Machine-learning estimates for materials that may not exist:

| Crystal | Space group | System | Method | Remark | Result |
|---|---|---|---|---|---|
| Ta (110) bonded to CrB-type VB (101) | - | - | ML-r²SCAN+rVV10 | this method failed a lab check | ideal work of separation 5.08 J/m2 |
| β-Al0.75In0.5Ga0.75O3/β-Al0.75In0.25GaO3 on β-Al0.5Ga1.5O3(001) | - | - | an ML model of a dielectric-dependent hybrid+SOC | this method failed a lab check | band offset VBM(β-Al0.75In0.5Ga0.75O3) − VBM(β-Al0.75In0.25GaO3) 0.18 eV |
| Ge0.625Si0.375/Ge0.8125Si0.1875 heterojunction (substrate: Si(001)) | - | - | ML-HSE06+SOC | this method failed a lab check | band offset CBM(Si0.1875Ge0.8125) − CBM(Si0.375Ge0.625) 0.08 eV |
| Y6WO12 (01-12) [R-3]/NdN (100) [Fm-3m] heterojunction | - | - | ML-r²SCAN+rVV10 with HSE06 band edges | 4f levels left out | band offset VBM(Y6WO12) − VBM(NdN) -2.83 eV |
| La3CdSbSe7 | P6_3, hexagonal | - | ML-HSE06 | - | ε∞ 8.3 |
| Sr4Ta2O9 | P21/c | (10-3) surface, from the bulk band edges | ML-r2SCAN | - | IP 5.78 eV |
| HfS2 (0001) [P-3m1]/CdCN2 (01-12) [R-3m] heterojunction | - | - | ML-r²SCAN+rVV10 with HSE06 band edges | - | band offset VBM(HfS2) − VBM(CdCN2) -0.99 eV |
| BaPa4Co4Cu3O20 | C2/c | - | ML-r²SCAN+U | - | CBM effective mass 10.0 mₑ |
| Im-3m Nb(110) on P-3m1 CaZn2P2(0001) | - | - | ML-r²SCAN+rVV10 with HSE06 band edges | this method failed a lab check | electron Schottky barrier 0.61 eV |
| SbFeSnSe4 | Imma, orthorhombic | - | ML-r2SCAN | - | shear modulus G 17.2 GPa |
| ZnS0.125Se0.875/In0.6875Al0.3125P on GaAs(001) | - | - | ML-HSE06+SOC | this method failed a lab check | band offset VBM(ZnS0.125Se0.875) − VBM(In0.6875Al0.3125P) -0.38 eV |
| NaScHfSe4 | P2_1/m, monoclinic | antisite Hf on the Na sublattice (HfNa) | ML-HSE06 | further charges may be stable | charge-state transition level (+1/0) referenced to the VBM 1.58 eV |
| C11H14BrN3O2S | P-1, triclinic | - | ML-HSE06 | - | estimated electronic band gap 3.92 eV |
| Pb-doped Ru at 900 K | - | - | ML-r2SCAN | - | ΔG_seg at grain boundaries -0.99 eV |
| Hg0.5Zn0.5S0.0625Se0.9375/InP0.125As0.875 heterojunction (substrate: InP(001)) | - | - | ML-HSE06+SOC | this method failed a lab check | band offset CBM(InAs0.875P0.125) − CBM(Hg0.5Zn0.5S0.0625Se0.9375) 0.14 eV |
| Na3CuTa3NbO12 | R3 | - | ML-HSE06 | - | estimated electronic band gap 2.20 eV |